Within ML-r²SCAN+rVV10, amorphous Ba55B23Ca22 oxynitride with 59% N (remark: a learned potential made the glass) is found to have a formation energy of -1.81 eV/atom.

a-Hf0.82Si0.11Ta0.07O2.04 was studied in ML-r²SCAN+rVV10 (remark: a learned potential made the glass), where its formation energy equals -3.59 eV/atom.

a-Al0.56Zr0.24Si0.2O1.72 was studied in ML-r²SCAN+rVV10 (remark: a learned potential made the glass), where its formation energy equals -3.26 eV/atom.

Within ML-r²SCAN+rVV10, amorphous silicon-carbon-nitrogen-hydrogen (6 at.% Si, 63 at.% C, 5 at.% N and 26 at.% H, 2.760 g/cm3) (remark: a learned potential made the glass) is found to have a formation energy of 0.29 eV/atom.

Within ML-r²SCAN+rVV10, a-Ba0.55Zr0.45O1.45 (remark: a learned potential made the glass) is found to have a formation energy of -3.40 eV/atom.

Within ML-r²SCAN+rVV10, amorphous silicon magnesium yttrium oxynitride (Si0.71Mg0.24Y0.05O0.503N0.821) (remark: a learned potential made the glass) is found to have a formation energy of -1.83 eV/atom.

Within ML-DFT-r2SCAN, Zr0.95Y0.05 metallic glass (remark: a learned potential made the glass) is found to have a formation energy of 0.14 eV/atom.

a-Si0.64S0.19Se0.17 was studied in ML-r²SCAN+rVV10 (remark: a learned potential made the glass), where its formation energy equals -0.16 eV/atom.

Within ML-r²SCAN+rVV10, amorphous Hf49Al41Si10 oxynitride with 13% N (remark: a learned potential made the glass) is found to have a formation energy of -3.17 eV/atom.

Within ML-r²SCAN+rVV10, a-Sb0.49As0.27S0.24 (remark: a learned potential made the glass) is found to have a formation energy of 0.01 eV/atom.

amorphous Fe46P29La8Zr17 was studied in ML-DFT-r2SCAN (remark: a learned potential made the glass), where its formation energy equals -0.54 eV/atom.

amorphous Hf59Al29Ca12 oxynitride with 43% N was studied in ML-r²SCAN+rVV10 (remark: a learned potential made the glass), where its formation energy equals -2.66 eV/atom.

Within ML-r²SCAN+rVV10, amorphous Y39Si39B22 oxynitride with 20% N (remark: a learned potential made the glass) is found to have a formation energy of -2.86 eV/atom.

a-Se0.51Te0.3Zr0.19 was studied in ML-r²SCAN+rVV10 (remark: a learned potential made the glass), where its formation energy equals -0.53 eV/atom.

a-Se0.37Te0.25Ge0.24P0.14 was studied in ML-r²SCAN+rVV10 (remark: a learned potential made the glass), where its formation energy equals -0.03 eV/atom.

a-Nb0.6Zr0.26P0.14O2.37 was studied in ML-r²SCAN+rVV10 (remark: a learned potential made the glass), where its formation energy equals -2.98 eV/atom.